A fitted model's guesses (not calculations).

According to ML-r2SCAN+rVV10 shifted to the HSE06 gap, Bi9Sb3Te8N4O4 [No. 2] has a refractive index n_c at 589 nm of 4.7.
At the ML-r2SCAN shifted to the HSE06 gap level, Pr4PS3Cl3 [P63mc] shows a refractive index n_c at 589 nm of 2.6.
At the ML-r2SCAN shifted to the HSE06 gap level, Lu2BaO4 [No. 62] shows a refractive index n_c at 589 nm of 2.0.
According to ML-r2SCAN+rVV10 shifted to the HSE06 gap, SrHgSbBr [P1] has a refractive index n_c at 589 nm of 3.5.